- BaAgAu2Ni2 (No. 164): ML-r2SCAN minimum reflectance of the dip 47 %
- Ti8Ag6IrRh (No. 82): ML-r2SCAN plasma frequency along the direction where it is highest 2.6 eV
- ScNi7 (Fm-3m): ML-r2SCAN reflectance at 650 nm 64 %
- cubic CoSi(110) covered by tetragonal W2B(211), fit 3: ML-r2SCAN+rVV10 junction contact potential -0.2 eV
- interface of InxGa1−xAs (x = 0.625) with CdS, strained to InP (001): ML-HSE06 + spin-orbit coupling predicted E_g(second layer) 2.1 eV
- MgHgS2 (I-42d), (110) surface: ML-r2SCAN directionally averaged tensile surface stress 0.1 N/m
- Sc4InC2Sb (No. 187): ML-r2SCAN interband contribution to ε_2 at 1.5 eV 17
- LaAg2Sn (No. 225): ML-r2SCAN density of states at the Fermi energy 0.41 per eV per atom